Source of all values: a machine-learned model estimating the named method's output, not calculations or measurements. Some random noise has been added.

Estimated relaxed work of separation for a film of In(101) on CrB-type NbB(010) with a sheet density of 4.4e14 chlorine atoms per cm² at the interface (remark: this method has passed no lab check, and failed one on pairs that react) (surrogate r2SCAN+rVV10): 1.5 J/m².
With the surrogate r2SCAN+rVV10 functional, the interfacial work of separation (both surfaces relaxed, impurity retained by the one that binds it more strongly) for an overlayer of Ag(111) on matlockite-type LaOBr(001) with sulfur at a coverage of 0.96 ML at the buried interface (remark: this method failed a lab check: a work of adhesion's change between two substrates) works out to 0.28 J/m².
In surrogate r²SCAN, the relaxed work of separation (cost per unit area of detaching the film, with the impurity on the more favourable face) associated with the Pd(001)/wolframite-type InTaO4(-111) interface with hydrogen at 8.4 atoms per nm² (remark: not checked against measurements) is 0.5 J/m².
For Pd(111) on rock salt-type CaO(110) with sulfur at a coverage of 1/2 ML where the two meet (remark: not checked against measurements), the separation energy per unit area (after relaxation, impurity kept on the side that minimizes the energy) at the surrogate r²SCAN level of theory is 0.88 J/m².
As for an interface holding sulfur at 0.44 monolayer coverage between Ni(001) and rutile-type RuO2(100) (remark: this method has passed no lab check, and failed one on pairs that react), the work of separation after relaxation with surrogate r2SCAN+rVV10 comes out at 0.67 J/m².
With exchange and correlation described by surrogate r2SCAN+rVV10, the relaxed adhesion energy (work per area to split the interface, minimized over which surface keeps the impurity) for the Sb(0001)/ζ-Fe2N-type W2C(111) boundary decorated with boron at a dose of 6.8e14 cm^-2 (remark: this method has passed no lab check, and failed one on pairs that react) is about 0.80 J/m².
For the relaxed interfacial work of separation of an interface holding an amount of nitrogen equivalent to 0.64 ML between TiAl(101) and orthorhombic perovskite-type CaZrO3(001) (remark: not checked against measurements), surrogate r²SCAN yields 1.30 J/m².
What does surrogate r²SCAN give for the relaxed work of adhesion of an interface holding 0.62 ML of silicon between Be(0001) and B-terminated aluminium diboride-type NbB2(0001) (remark: not checked against measurements)? about 0.9 J/m².
With the surrogate r²SCAN functional, the relaxed separation work (lower of the values for leaving the impurity on the film or on the substrate) for a layer of Ti(0001) on a substrate of orthorhombic perovskite-type LaScO3(010) with 13.2 oxygen atoms per square nanometre sandwiched between them (remark: not checked against measurements) works out to 1.75 J/m².
